Machine-learning estimates, not calculations

surrogate HSE06 gives the complex formed by substitutional tungsten on the gallium site and a nickel interstitial defect (W_Ga–Ni_i) in zincblende gallium(III) antimonide (space group No. 216) (remark: shallow levels aren't counted) a (+/0) CTL above the VBM of 0.45 eV.

surrogate HSE06 predicts that Cd on Sc's site next to F on O's site in cubic Sc2O3 (space group Ia-3) has a complex binding energy (neutral pair from neutral constituents, energy cost of separating the pair) of 4.83 eV.

ML-HSE06 predicts that the complex formed by substitutional phosphorus on the oxygen site and substitutional tellurium on the oxygen site (P_O–Te_O) in wurtzite zinc monoxide (remark: shallow levels aren't counted) has a (+/0) CTL below the CBM of 1.1 eV.

ML-estimated HSE06 predicts that B on Hf's site next to Zr on Hf's site in HfO2 (space group Pca21) has a complex binding energy (Fermi level at the host's own trapped hole's level, energy cost of separating the pair) of 0.12 eV.

surrogate HSE06 predicts that the complex formed by substitutional carbon on the oxygen site and substitutional tungsten on the zirconium site (C_O–W_Zr) in ordered Hf0.5Zr0.5O2 (space group No. 7) (alloy with ordered site occupancy) (remark: shallow levels aren't counted) has a (2-/4-) CTL above the VBM of 5.16 eV.

ML-HSE06 predicts that Zn on Si's site next to interstitial Cl in diamond cubic Si (space group Fd-3m) has a complex binding energy (Zn_Si[-] + Cl_i[+] → (Zn_Si–Cl_i)[0], energy cost of separating the pair) of 1.36 eV.

ML-HSE06 predicts that the complex formed by substitutional fluorine on the nitrogen site and substitutional antimony on the boron site (F_N–Sb_B) in boron nitride (space group No. 216) (remark: shallow levels aren't counted) has a (2+/+) CTL above the VBM of 3.13 eV.

ML-predicted HSE06 gives the complex formed by substitutional arsenic on the oxygen site and substitutional lutetium on the zirconium site (As_O–Lu_Zr) in monoclinic zirconium(IV) oxide a complex binding energy (As_O[5+] + Lu_Zr[-] → (As_O–Lu_Zr)[4+], energy cost of separating the pair) of 1.34 eV.

ML-estimated HSE06 gives the complex formed by substitutional silicon on the aluminum site and substitutional zinc on the aluminum site (Si_Al–Zn_Al) in w-aluminium nitride (remark: shallow levels aren't counted) a (+/0) CTL above the VBM of 0.41 eV.

surrogate HSE06 predicts that the complex formed by substitutional barium on the gallium site and substitutional copper on the gallium site (Ba_Ga–Cu_Ga) in zincblende gallium monoarsenide (space group No. 216) has a complex binding energy (neutral pair from neutral constituents, energy cost of separating the pair) of 0.74 eV.

ML-estimated HSE06 predicts that selenium hopping between interstitial positions in zincblende gallium monophosphide (q = 0) has a migration barrier of 0.99 eV.

ML-predicted HSE06 predicts that the complex formed by the silicon vacancy and a vanadium interstitial defect in α-quartz silicon(IV) oxide has a complex binding energy (V_Si[0] + vanadium_i[2+] → (V_Si–vanadium_i)[2+], energy cost of separating the pair) of 3.24 eV.

estimated HSE06 gives N on O's site next to interstitial Co in alpha-quartz GeO2 (space group P3121) (remark: shallow levels aren't counted) a (+/0) CTL above the VBM of 3.36 eV.

surrogate HSE06 gives Re on Ga's site next to interstitial Cr in wurtzite GaN (space group P63mc) (remark: shallow levels aren't counted) a (0/-) CTL above the VBM of 3.08 eV.

estimated r²SCAN gives He migration by the interstitial mechanism in InP (space group F-43m) (zinc-blende, charge 0) a migration barrier of 0.82 eV.

surrogate HSE06 gives the complex formed by substitutional fluorine on the oxygen site and a carbon interstitial defect (F_O–C_i) in tetragonal tin(II) oxide a complex binding energy (neutral pair from neutral constituents, energy cost of separating the pair) of 0.29 eV.

surrogate HSE06 gives the complex formed by substitutional fluorine on the carbon site and a carbon self-interstitial (F_C–C_i) in 4H-carborundum a complex binding energy (F_C[+] + C_i[0] → (F_C–C_i)[+], energy cost of separating the pair) of 4.32 eV.

surrogate HSE06 gives the complex formed by substitutional magnesium on the aluminum site and substitutional sulfur on the oxygen site (Mg_Al–S_O) in theta-aluminum(III) oxide a complex binding energy (Fermi energy at the valence band edge, energy cost of separating the pair) of 3.14 eV.

ML-predicted HSE06 predicts that the complex formed by substitutional aluminum on the calcium site and substitutional indium on the calcium site (Al_Ca–In_Ca) in cubic calcium difluoride (remark: shallow levels aren't counted) has a (2+/0) CTL above the VBM of 7.08 eV.

ML-predicted HSE06 predicts that the complex formed by substitutional gallium on the silicon site and substitutional selenium on the nitrogen site (Ga_Si–Se_N) in beta-trisilicon tetranitride has a complex binding energy (neutral pair from neutral constituents, energy cost of separating the pair) of 5.28 eV.

ML-HSE06 gives the complex formed by substitutional tantalum on the indium site and a hydrogen interstitial defect (Ta_In–H_i) in cubic diindium trioxide a complex binding energy (neutral pair from neutral constituents, energy cost of separating the pair) of -0.59 eV.

ML-HSE06 gives the complex formed by substitutional germanium on the titanium site and the titanium vacancy (Ge_Ti–V_Ti) in rutile titanium(IV) oxide (remark: shallow levels aren't counted) a (0/4-) CTL above the VBM of 1.09 eV.

surrogate HSE06 predicts that Sc on W's site next to interstitial Cu in 2H-WSe2 (space group P63/mmc) has a complex binding energy (Sc_W[-] + Cu_i[+] → (Sc_W–Cu_i)[0], energy cost of separating the pair) of 0.7 eV.

ML-estimated HSE06 predicts that the complex formed by a substitutional silicon impurity and a cobalt interstitial defect (Si_Ge–Co_i) in alpha-germanium has a complex binding energy (Si_Ge[0] + Co_i[+] → (Si_Ge–Co_i)[+], energy cost of separating the pair) of 0.04 eV.